Surrogate-model predictions

Formula	Symmetry	System	Method	Result
MoS2	P63/mmc	vanadium migration by the interstitial mechanism, bulk 2H, charge +2	surrogate r2SCAN	migration barrier 1.42 eV
GeO2	P42/mnm	diffusing As interstitials, q = -1, rutile	ML-predicted r2SCAN	diffusion barrier 0.96 eV
indium monophosphide	-	vanadium interstitial migration, neutral	estimated DFT-r2SCAN	migration barrier 1.08 eV
rock-salt MgO	-	Cl_O bound to a nearest-neighbour O vacancy with charge +3	ML-r2SCAN	migration barrier 2.26 eV
SiC	-	Fe_i, q = +1, 4H	estimated r2SCAN	energy barrier for diffusion (excluding formation) 2.2 eV
ZnTe	-	W_i in charge state +1, zinc-blende	surrogate HSE06	hopping barrier for long-range diffusion 1.09 eV
AlAs	-	Te in interstitial configuration, q = -2, zinc-blende	ML-estimated r2SCAN	migration enthalpy 1.18 eV
GaSb	F-43m	vanadium migration by the interstitial mechanism, zinc-blende, charge 0	ML-predicted DFT (r2SCAN)	migration barrier 0.94 eV